Estimated by a model fitted to DFT

N on Si's site next to interstitial K in silicon was studied in ML-predicted HSE06 (remark: shallow levels aren't counted), where its energy of the +1/0 transition above the valence band top equals 0.14 eV.
The F_O-Fe_i pair in wurtzite ZnO was studied in ML-HSE06 (remark: shallow levels aren't counted), where its thermodynamic charge transition level (+2/+1) from the valence band equals 1.87 eV.
Within surrogate HSE06, Cl substituting for O in the first coordination shell of In on the Zr sublattice in monoclinic ZrO2 (remark: shallow levels aren't counted) is found to have a -1/-2 thermodynamic level (from VBM) of 4.99 eV.
Within ML-predicted HSE06, the nearest-neighbour pair of Te at a site normally held by O and the Zr-on-Si substitution in orthorhombic Si2N2O (remark: shallow levels aren't counted) is found to have a position of the +3/+2 level above the VBM of 0.45 eV.
Be on Hf's site next to Na on Hf's site in monoclinic HfO2 was studied in ML-estimated HSE06 (remark: shallow levels aren't counted), where its position of the -3/-5 level above the VBM equals 2.58 eV.
Within ML-HSE06, the Pt_Si-Li_i complex in SiGe, ordered as zinc blende (the real alloy is random) (remark: shallow levels aren't counted) is found to have a location of ε(0/-1) above the valence band edge of 0.69 eV.
Within surrogate HSE06, the N monovacancy paired with one La atom in place of a host B atom at nearest-neighbour distance in hexagonal BN (remark: shallow levels aren't counted) is found to have a (0/-1) level measured from the valence band maximum of 4.15 eV.
Within estimated HSE06, Sc substituting for Hf immediately neighbouring a single Ba atom replacing Si in hafnon, HfSiO4 (remark: shallow levels aren't counted) is found to have a -2/-3 level, VBM-referenced of 3.21 eV.
Substitutional Ga on the F site adjacent to Sc occupying one Ca site in CaF2 in Fm-3m was studied in surrogate HSE06 (remark: shallow levels aren't counted), where its +5/+3 level relative to the VBM equals 2.98 eV.
Within estimated HSE06, one Ti atom in place of a host Al atom and Sn on the Al sublattice on neighbouring sites in wurtzite AlN (remark: shallow levels aren't counted) is found to have a transition level above valence band (0/-1) of 4.3 eV.
Within surrogate HSE06, the N_C-Cu_i complex in C in Fd-3m (remark: shallow levels aren't counted) is found to have a ε(+2/+1) − E_V of 0.94 eV.
Ni at a site normally held by Ga and substitutional Si on the Ga site side by side in β-Ga2O3 was studied in ML-HSE06 (remark: shallow levels aren't counted), where its location of ε(+1/0) above the valence band edge equals 1.15 eV.
Within ML-estimated HSE06, Cu on the Si sublattice with B occupying one Si site as its nearest neighbour in α-quartz SiO2 (remark: shallow levels aren't counted) is found to have a -2/-3 thermodynamic level (from VBM) of 4.61 eV.
Within ML-predicted HSE06, the Sr_Y-C_i pair in cubic Y2O3 in Ia-3 (remark: shallow levels aren't counted) is found to have a position of the +1/0 level above the VBM of 2.89 eV.
The Cu_Ga-Co_i pair in zinc-blende GaSb was studied in estimated HSE06 (remark: shallow levels aren't counted), where its ε(0/-1) − E_V equals 0.08 eV.
An As atom occupying a La site next to Fe at an Al site in rhombohedral LaAlO3 was studied in ML-predicted HSE06 (remark: shallow levels aren't counted), where its transition level above valence band (-1/-3) equals 3.94 eV.